the β-Al0.75In0.5Ga0.75O3/β-Al1.5Ga0.5O3 heterojunction grown on β-AlIn0.25Ga0.75O3(001) was studied in an ML model of a dielectric-dependent hybrid + spin-orbit coupling (remark: this method failed a lab check), where its hole barrier from the first layer into the second equals 0.5 eV.
a-Al–Zr–Hf–O (16.2 at.% Al, 11.5 at.% Zr, 8.3 at.% Hf and 64 at.% O) was studied in ML-r2SCAN+rVV10 (remark: a learned potential made the glass), where its density equals 5.7 g/cm³.
Within ML-r2SCAN meta-GGA, Ba2MnUF6 [C2/m] is found to have a mean electron mass of 0.6 m_e.
Within ML-r2SCAN meta-GGA, Rb8Ba7HfSi8H8O32 [P21, no. 4] is found to have a mean linear thermal expansion at 300 K of 16 ppm/K.
C16H32SnN2O16P4 [P-1] was studied in ML-r2SCAN+rVV10, where its estimated band gap equals 3.9 eV.
Within ML-r2SCAN meta-GGA, Ho2ScH3Se3 [P-6m2, no. 187] is found to have a hole mass of 0.3 m_e.
Within ML-r2SCAN meta-GGA, a-GeTeS (atomic ratio Ge:Te:S = 33:31:36) (remark: a learned potential made the glass) is found to have a static dielectric constant of 13.
Within ML-r2SCAN meta-GGA, the (112) surface of La2Pd2Mg [Immm] is found to have a work function of 3.1 eV.
FeCoB amorphous alloy (atomic ratio Fe:Co:B = 55:22:23) was studied in ML-r2SCAN meta-GGA (remark: a learned potential made the glass; the modulus is about 15% above a fully relaxed glass's), where its Young's modulus equals 185 GPa.
a film of NbNi3 on 3C-SiC(100) was studied in ML-r2SCAN with HSE06 band edges (remark: this method failed a lab check), where its electron barrier equals 0.7 eV.
an Al3Hf/amorphous SiO2 gate stack was studied in ML-r2SCAN meta-GGA (remark: a learned potential made the glass), where its unrelaxed work of separation equals 0.8 J/m².
Sr2InGaO5 [Imma, no. 74] was studied in ML-r2SCAN meta-GGA, where its electronic permittivity equals 3.7.
Ba3Ca3Ta12P6O50 [P4/mmm, no. 123] was studied in ML-r2SCAN meta-GGA, where its mean electron mass equals 1.1 m_e.
Al in dilute solid solution in elemental barium (Ba) [P63/mmc, no. 194] was studied in ML-r2SCAN meta-GGA, where its heat of solution from its element equals 0.1 eV.
Within ML-r2SCAN+rVV10 with HSE06 band edges, the KMgF3(110) (cubic perovskite structure)–Os(0001) interface is found to have an electron barrier of 3.7 eV.
A neutral W vacancy in W2GaC [P63/mmc] (W-rich) was studied in ML-r2SCAN meta-GGA, where its defect formation energy equals 0.1 eV.
Within ML-r2SCAN+rVV10, a-Si–Al–La–Mg–O–N (25.5 at.% Si, 8.6 at.% Al, 4.5 at.% La, 2.5 at.% Mg, 30.6 at.% O and 28.3 at.% N) (remark: a learned potential made the glass) is found to have a density of 3.4 g/cm³.
Within ML-r2SCAN meta-GGA, V3Si10Ge3Ir3Pd12 [P-6m2, no. 187] is found to have a shear modulus of 70 GPa.
Al and W on each other's sites in W8Al2P [C2/m] (charge: 0) was studied in ML-r2SCAN meta-GGA, where its energy to exchange two nearby atoms equals 0.6 eV.
a-Zn39.8In3.7W2.8O53.7 was studied in ML-r2SCAN+rVV10 (remark: a learned potential made the glass), where its density equals 5.9 g/cm³.
BaHI(001) [P4/nmm] on CaSnO3(0001) [R-3] was studied in ML-r2SCAN+rVV10 with HSE06 band edges, where its valence offset (film less substrate) equals -0.2 eV.
Within ML-r2SCAN+rVV10, K2GdScS4 [P-3m1, no. 164] is found to have an estimated band gap of 2.3 eV.
YSi2(11-20) [P6/mmm]/SrSe(100) [Fm-3m] was studied in ML-r2SCAN+rVV10 (remark: this method failed a lab check), where its work of separation equals 0.6 J/m².
The (110) surface of GdRu4Sn6 [I-42m, no. 121] was studied in ML-r2SCAN meta-GGA, where its work function equals 4.2 eV.
K and Fe on each other's sites in K4FeTe3 [C2/m] (charge: 0) was studied in ML-r2SCAN+rVV10, where its energy to exchange two nearby atoms equals 1.6 eV.
The (10-10) surface of CrO3 [P63/m] was studied in ML-r2SCAN+U+rVV10, where its ionization energy equals 8.7 eV.
A neutral Rb vacancy in RbK2LuV2O8 [P-3m1] (Rb-rich) was studied in ML-r2SCAN meta-GGA, where its defect formation energy equals 5.3 eV.
ZnAl2SnN4 [I-42m, no. 121] was studied in ML-r2SCAN meta-GGA (remark: without LO-TO splitting), where its top optical phonon equals 718 cm-1.
Within ML-r2SCAN+rVV10, PtO2(010) [Pnnm]/GaSb(110) [F-43m] (remark: this method failed a lab check) is found to have a work of separation of 2.3 J/m².
Within ML-HSE06 hybrid DFT, the S self-interstitial in ordered BeSe0.25S0.75 [R3m, no. 160] (remark: further charges may be stable) is found to have a transition level above valence band (+1/0) of 0.3 eV.
Within ML-r2SCAN+rVV10, the NaTaO3(010) (orthorhombic perovskite structure)–Cu(001) interface (remark: this method failed a lab check) is found to have a work of separation of 0.7 J/m².
Within ML-HSE06 hybrid DFT, the (01-15) surface of LiGdSe2 [R-3m, no. 166] (from the bulk band edges) is found to have an ionization energy of 5.6 eV.